Estimates, from a fitted model

compound | ML-estimated enthalpy of formation [eV/atom]
Hg13O34 | -0.04
V2In5 | -0.01
Ga5Mo2 | -0.18
Cu4SeS3 | -0.26
Hg2PCl7 | -0.79
HN3 (space group C2/m) | 0.42
ScClO | -3.34
SmOF (space group P4/nmm) | -4.16